Compound	Functional	Remark	Energy of formation ΔE_f [eV per atom]
amorphous Zr72Fe18N7Cu3	ML-r2SCAN meta-GGA	a learned potential made the glass	-0.15
AlSiZrOx glass (Al:Si:Zr = 77:19:4)	ML-r2SCAN+rVV10	a learned potential made the glass	-3.18
BAlOx glass (B:Al = 68:32)	ML-r2SCAN+rVV10	a learned potential made the glass	-2.72
amorphous Si60Al31Y9 oxynitride with 41% N	ML-r2SCAN+rVV10	a learned potential made the glass	-2.28
Ge–Sb–Te glass (16 at.% Ge, 6 at.% Sb and 78 at.% Te)	ML-r2SCAN+rVV10	a learned potential made the glass	0.08
amorphous Hf96Al4 oxynitride with 62% N	ML-r2SCAN+rVV10	a learned potential made the glass	-2.44
amorphous Si67B21Nb12 oxide	ML-r2SCAN+rVV10	a learned potential made the glass	-2.87
Al–Y–Se glass (20 at.% Al, 14 at.% Y and 66 at.% Se)	ML-r2SCAN+rVV10	a learned potential made the glass	-1.11
Zr₀.₄₄Y₀.₄Hf₀.₁₆Ox glass	ML-r2SCAN+rVV10	a learned potential made the glass	-3.77
Zn₀.₄₁Ga₀.₄Zr₀.₁₉Ox glass	ML-r2SCAN+rVV10	a learned potential made the glass	-2.22
amorphous Te58Al38Ti4 oxide	ML-r2SCAN+rVV10	a learned potential made the glass	-1.88
amorphous Ta42Bi38Ti13V7 oxide	ML-r2SCAN+rVV10	a learned potential made the glass	-2.54